Learned estimates of DFT results for real and hypothetical materials (not calculations).

We ran ML-HSE on the point defect Si_Se in Na2PtSe2 [Cmc2_1] (remark: further charges may be stable) and found that its transition level above valence band (0/-1) is 1.4 eV. We ran ML-r2SCAN with HSE06 band edges on the point defect Si_As in pyrite-type platinum diarsenide (remark: further charges may be stable) and found that its transition level above valence band (0/-1) is 0.0 eV. We ran ML-DD-RSH-CAM on Li on Tl's site in TlBa2Hf2TaO9 [Cmc21] (remark: further charges may be stable) and found that its transition level above valence band (0/-1) is 3.1 eV. When the point defect O_F in K3Sr5ThF17 [Pm] is calculated with ML-r2SCAN with HSE06 band edges (remark: further charges may be stable), the transition level above valence band (0/-1) is 4.1 eV. We ran ML-r2SCAN with HSE06 band edges on Mn on Ta's site in GaTaO4 [P2/c] (remark: further charges may be stable) and found that its transition level above valence band (0/-1) is 1.7 eV. We ran ML-HSE on the point defect Si_P in Ba3Sn2P4 [P2_1/c] (remark: further charges may be stable) and found that its transition level above valence band (0/-1) is 0.6 eV. When the point defect Vac_Mg in MgSe (magnesium selenide) [P-42_1m] is calculated with ML-DD-RSH-CAM (remark: further charges may be stable), the transition level above valence band (0/-1) is 1.9 eV. When the point defect Pt_O in Sr2GeO4 (strontium orthogermanate) [Fddd] is calculated with ML-r2SCAN with HSE06 band edges (remark: further charges may be stable), the transition level above valence band (0/-1) is 3.9 eV.